| compound | theory | work of separation without relaxation [J/m^2] |
|---|---|---|
| single-layer BiOI contacted by Zn(0001) | ML-r2SCAN+rVV10 | 0.32 |
| single-layer MoS2 contacted by NbSe2 | ML-r2SCAN+rVV10 | 0.30 |
| single-layer ZrS3 contacted by Ti2CCl2 | ML-r2SCAN+rVV10 | 0.28 |
| single-layer HfSe2 contacted by VN(100) | ML-r2SCAN+rVV10 | 0.64 |
| single-layer arsenene contacted by Mg(10-10) | ML-r2SCAN+rVV10 | 0.53 |
| monolayer MoTe2 on 1T-TaSe2 | ML-r2SCAN+rVV10 | 0.33 |
| monolayer α-In2Se3 (tetrahedral In down) on Ni(111) | ML-r2SCAN+rVV10 | 1.28 |
| single-layer BiOBr contacted by TaS2 | ML-r2SCAN+rVV10 | 0.23 |
| monolayer MoSe2 on CoSi2(111) | ML-r2SCAN+rVV10 | 0.40 |
| single-layer InSe contacted by Sb(01-12) | ML-r2SCAN+rVV10 | 0.30 |
| single-layer WSSe (S side down) contacted by Tl(10-10) | ML-r2SCAN+rVV10 | 0.41 |
| single-layer WSe2 contacted by PtTe | ML-r2SCAN+rVV10 | 0.33 |
| single-layer ZrNCl contacted by W(111) | ML-r2SCAN+rVV10 | 0.79 |
| single-layer α-In2Se3 (tetrahedral In down) contacted by Ga(010) | ML-r2SCAN+rVV10 | 0.47 |
| single-layer GaTe contacted by NiSi2(110) | ML-r2SCAN+rVV10 | 0.34 |
| single-layer WSe2 contacted by Ru(0001) | ML-r2SCAN+rVV10 | 1.30 |
| monolayer SnSe on Co(10-10) | ML-r2SCAN+rVV10 | 2.59 |
| single-layer PtS2 contacted by Ag(100) | ML-r2SCAN+rVV10 | 0.91 |
| single-layer InSe contacted by Ni(100) | ML-r2SCAN+rVV10 | 1.88 |
| single-layer MoSe2 contacted by Pt(100) | ML-r2SCAN+rVV10 | 1.43 |
| single-layer Bi2Te3 contacted by W(110) | ML-r2SCAN+rVV10 | 3.25 |
| single-layer GeS contacted by TaS2 | ML-r2SCAN+rVV10 | 0.37 |
| single-layer MoS2 contacted by Ru(11-20) | ML-r2SCAN+rVV10 | 2.33 |
| single-layer MoSSe (Se side down) contacted by IrTe2 | ML-r2SCAN+rVV10 | 0.32 |
| single-layer PtSe2 contacted by VN(100) | ML-r2SCAN+rVV10 | 0.81 |
| monolayer BiOBr on TaC(100) | ML-r2SCAN+rVV10 | 0.47 |
| single-layer Bi2Te3 contacted by Y(0001) | ML-r2SCAN+rVV10 | 3.52 |
| single-layer MoSe2 contacted by ZrSiS | ML-r2SCAN+rVV10 | 0.30 |
| single-layer ZrSe2 contacted by 1T-TaSe2 | ML-r2SCAN+rVV10 | 0.27 |
| single-layer MoSSe (Se side down) contacted by Ni(111) | ML-r2SCAN+rVV10 | 1.20 |
| monolayer MoSi2N4 on PdTe2 | ML-r2SCAN+rVV10 | 0.27 |
| monolayer phosphorene on Bi(0001) | ML-r2SCAN+rVV10 | 0.36 |